Estimates, from a fitted model

# ML-estimated compression modulus of CeGeO4 (cerium(IV) germanate): 186 gigapascals
# ML-estimated high-frequency dielectric constant of Ti0.513Cr2.462S2O2: 7.0
# ML-estimated enthalpy of formation of V2ScF13: -3.0 eV/atom
# ML-estimated C44 of Hg2GeS4: 18 GPa
# ML-estimated forbidden gap of GeBaS3 (Pnma): 3.4 eV
# ML-estimated forbidden gap of LiCrEuS3: 1.1 eV
# ML-estimated Debye temperature of Sn0.99Ru0.01O2: 475 kelvins
# ML-estimated Young's modulus E of SmMn2Si1.48Ge0.52: 177 GPa
# ML-estimated forbidden gap of Zr2Hf3Ca9Se6Cl26: 3.3 eV
# ML-estimated C44 of Nb0.95O0.05P: 110 GPa
# ML-estimated Debye temperature of Cr0.4Ni1.6As [P-62m]: 320 kelvins
# ML-estimated average volume per atom of ordered Mg0.5Cd0.5Co3Ge2: 13.48 Å³ per atom
# ML-estimated forbidden gap of Mg3Sb2S2H8: 2.1 eV
# ML-estimated Debye temperature of LaCrGe2Rh2Au5: 203 kelvins
# ML-estimated forbidden gap of Fe2S3 (iron(III) sulfide): 0.28 eV
# ML-estimated forbidden gap of SrSiAg2O4: 3.0 eV